ML estimates for possibly hypothetical materials (not simulated directly).

ML-r2SCAN+rVV10 gives C10H8Br2MgF2N2 (P2_1/c, monoclinic) an elastic constant C44 of 6 GPa.
ML-r2SCAN gives SrLa2PtO5 (P4/mbm) an elastic constant C44 of 28 GPa.
ML-r2SCAN predicts that Cu3NaS2 (R-3m, rhombohedral) has an elastic constant C44 of 9 GPa.
ML-r2SCAN gives CoHfMn2SiTi (R3m, rhombohedral) an elastic constant C44 of 93 GPa.
ML-r2SCAN predicts that SrCaTeSeO8 (I41/amd) has an elastic constant C44 of 35 GPa.
ML-r2SCAN predicts that AuCuRhTi (I-4m2, tetragonal) has an elastic constant C44 of 100 GPa.
ML-r2SCAN predicts that In2Rh2Si (P-3m1, trigonal) has an elastic constant C44 of 59 GPa.
ML-r2SCAN gives Ca2Pt6B (Fm-3m) an elastic constant C44 of 50 GPa.
ML-r2SCAN predicts that CoHg (Fd-3m, cubic) has an elastic constant C44 of 25 GPa.
ML-r2SCAN+rVV10 gives AgCaErS3 (Cmcm, orthorhombic) an elastic constant C44 of 3 GPa.
ML-r2SCAN predicts that Mn3P6Zn20 (Fm-3m, cubic) has an elastic constant C44 of 39 GPa.
ML-r2SCAN predicts that As4BeMgSi2 (I-4, tetragonal) has an elastic constant C44 of 56 GPa.